Surrogate-model predictions

Calculations on Pm-3m TiRu(100) on P6/mmm CoSn(10-10) with estimated r2SCAN+rVV10 yield an interface separation energy of 3.8 J m-2. With estimated r2SCAN+rVV10, we obtain for a cubic PdCu3(110)/hexagonal Nb3Te4(10-10) stack an interface separation energy of 2.1 J m-2. Calculations on an orthorhombic Mo2C(101)/cubic SrMg(110) stack with estimated r2SCAN+rVV10 yield an interface separation energy of 2.4 J m-2. Calculations on a rutile IrO2(100)/cubic LaSb(100) stack with estimated r2SCAN+rVV10 yield an interface separation energy of 2.5 J m-2. Calculations on a cubic KMgF3(110)/trigonal CaI2(0001) stack with estimated r2SCAN+rVV10 yield an interface separation energy of 0.2 J m-2. With estimated r2SCAN+rVV10, we obtain for a γ′-Cu3Al(100)/α-Mg3Sb2(0001) stack (remark: this method failed a lab check: work of separation) an interface separation energy of 1.3 J m-2. Calculations on I4/mmm Ba2PbO4(110) on I-42d AgAlTe2(101) with estimated r2SCAN+rVV10 yield an interface separation energy of 1.6 J m-2. Calculations on Fm-3m SrF2(110) on Fm-3m K2PtCl6(110) with estimated r2SCAN+rVV10 yield an interface separation energy of 0.2 J m-2.